# Values estimated by a neural network for real and hypothetical materials (not first-principles results)

Calculations on single-layer antimonene in contact with Mo (111) with ML-r2SCAN+rVV10 with HSE06 band edges (remark: this method failed a lab check) yield a Schottky barrier to the conduction band of 1.0 eV.
With ML-r2SCAN+rVV10 with HSE06 band edges, we obtain for monolayer SnSe2 on Ag(110) (remark: this method failed a lab check) a Schottky barrier to the conduction band of 0.0 eV.
With ML-r2SCAN+rVV10 with HSE06 band edges, we obtain for single-layer GaSe in contact with ZrSiTe (remark: this method failed a lab check) a Schottky barrier to the conduction band of 1.6 eV.
With ML-r2SCAN+rVV10 with HSE06 band edges, we obtain for single-layer PdS2 in contact with Au (110) (remark: this method failed a lab check) a Schottky barrier to the conduction band of 0.5 eV.